Estimates, from a fitted model

# ML-estimated compression modulus [GPa]; ML-estimated heat of formation [eV/atom]; ML-estimated volume per atom [Å³]
nickel(II) bromate: 32, -0.25, 13.97
Sr2ZnSe3: 47, -1.79, 27.0
IrNbAlC: 230, -0.55, 13.25
Cs2W3O10: 60, -2.29, 16.38
Re2B: 400, -0.23, 11.54
SmEu3Mn3FeO12: 170, -2.80, 11.87
Yb4Bi2O9: 110, -2.95, 14.61
Ba3F15KNa3P: 40, -3.55, 15.24
SrDy3Cu2Sb2As3: 69, -1.05, 23.2
Li3Sm3Ga2S9: 56, -1.76, 20.3
Ta0.2Ti0.8C: 260, -0.95, 10.57
Tl0.9In0.86Sn0.14S2: 30, -0.60, 25.3
Ba8O: 9, -0.60, 59.8
ErAs0.01P0.99O4: 160, -3.40, 11.76
K2Si0.4C0.6O3: 37, -2.26, 15.86
Mn0.94Cr0.06F2: 90, -2.94, 13.03
CsZnBr3: 12, -1.60, 34.7
TaGa2: 130, -0.21, 17.03
In0.9Al0.1HO2: 120, -1.68, 9.88
Na2ReF9: 20, -2.47, 14.38
CsHg13: 24, -0.08, 26.5
Zr3GeC2 (space group P63/mmc): 180, -1.02, 15.05
ScMoO4: 190, -2.81, 11.46
Rb4S3: 18, -1.13, 34.8